Formula; Symmetry; Case; Theory; Remark; (+/0) defect level above the top of the valence band [eV]
In2PbK2O6; Cmcm; N-for-O substitution; ML-DD-RSH-CAM; further charges may be stable; 2.2
cadmium tetraphosphide; P41212; As-for-P substitution; ML-r2SCAN+rVV10 with HSE06 band edges; further charges may be stable; 0.0
PtY2Se4; C2/m; Sb-for-Se substitution; ML-HSE; further charges may be stable; 0.5
K3Al2Sb3; Cmcm; Sb vacancy; ML-r2SCAN with HSE06 band edges; further charges may be stable; 0.8
scheelite calcium chromate(VI); -; native O interstitial; ML-HSE; further charges may be stable; 1.3
Al2MgTe4; I-4; antisite Te on the Mg sublattice; ML-DD-RSH-CAM; further charges may be stable; 0.9
Y4Co3O9; R-3m; antisite Y on the Co sublattice; ML-r2SCAN with HSE06 band edges; further charges may be stable; 3.1
BeTe; P63mc; F on Te's site; ML-r2SCAN with HSE06 band edges; further charges may be stable; 1.8
NiMnSc2CF10; Cm; vacant F site; ML-HSE; further charges may be stable; 3.3
Ti2PbO6; C2/m; Zr-for-Ti substitution; ML-DD-RSH-CAM; further charges may be stable; 1.0
Sr2GeO4; P21/c; O vacancy; ML-HSE; further charges may be stable; 2.5
ordered InAs0.25P0.75; I-42m; antisite As on the P sublattice; ML-HSE; further charges may be stable; 0.0